Surrogate-model predictions

According to ML-predicted r2SCAN+rVV10, an orthorhombic HfSi(001)/cubic Ba3SnO(111) stack has an interface separation energy of 1.94 J/m2. According to ML-predicted r2SCAN+rVV10, the Hf(0001)/delafossite-structured PtCoO2(11−20) interface (remark: this method has passed no lab check, and failed one on pairs that react) has a work of interfacial separation per unit area of 4.8 J/m2. At the ML-predicted r2SCAN+rVV10 level, a hexagonal Mg(0001)/orthorhombic SrSn(010) stack shows an interface separation energy of 0.73 J/m2. At the ML-predicted r2SCAN+rVV10 level, an A15 Nb3Te(110)/trigonal Te(10-10) stack (remark: this method failed a lab check: work of separation) shows an interface separation energy of 3.69 J/m2. At the ML-predicted r2SCAN+rVV10 level, Im-3m Nb(110) on R-3m Bi2Te3(0001) (remark: this method failed a lab check: work of separation) shows an interface separation energy of 2.11 J/m2. At the ML-predicted r2SCAN+rVV10 level, Pmc21 ScAlN2(110) [wurtzite (10-10)] on Fm-3m NaBr(100) shows an interface separation energy of 0.55 J/m2. At the ML-predicted r2SCAN+rVV10 level, a hexagonal Y5Ge3(0001)/fcc Al(111) stack shows an interface separation energy of 1.96 J/m2. According to ML-predicted r2SCAN+rVV10, P42/mnm IrO2(100) on Cmcm ScGe(001) has an interface separation energy of 4.29 J/m2.